crystal, symmetry, case, method, remark, result
rhombohedral In2Sr5Se6, "R-3m, rhombohedral", "vacancy on the selenium sublattice, in the growth that favours it most", ML-r2SCAN+rVV10 with HSE06 band edges, further charges may be stable, defect formation energy at mid-gap 2.3 eV
Ga4As3P, P-43m, "Sm on Ga's site, in the growth that favours it most", ML-r2SCAN with HSE06 band edges, further charges may be stable, defect formation energy at mid-gap 2.7 eV
tetragonal Zn2SiSe4, "I-4, tetragonal", "fluorine replacing selenium, in the growth that favours it most", ML-r2SCAN+rVV10 with HSE06 band edges, further charges may be stable, defect formation energy at mid-gap 1.6 eV
monoclinic GaBeCuSe3, "Cm, monoclinic", "silicon replacing gallium, in the growth that favours it most", ML-r2SCAN with HSE06 band edges, further charges may be stable, defect formation energy at mid-gap 1.1 eV
orthorhombic BeB2ON2, "Cmc21, orthorhombic", "vacancy on the oxygen sublattice, in the growth that favours it most", ML-r2SCAN with HSE06 band edges, further charges may be stable, defect formation energy at mid-gap 2.3 eV
rhombohedral AlZnAsSe, "R3m, rhombohedral", "oxygen replacing arsenic, in the growth that favours it most", ML-r2SCAN with HSE06 band edges, further charges may be stable, defect formation energy at mid-gap 2.7 eV
Lu4MgSc2Zn2Se12, P21/m, "interstitial Mg, in the growth that favours it most", ML-r2SCAN+rVV10 with HSE06 band edges, further charges may be stable, defect formation energy at mid-gap -0.2 eV
trigonal La4SrSi3O13, "P-3, trigonal", interstitial sulfur atom, "an ML model of the study of a defect (r2SCAN, against HSE06's band edges)", further charges may be stable, E_f(defect) at EF = (EV + EC)/2 for the most favorable chemical potentials 3.5 eV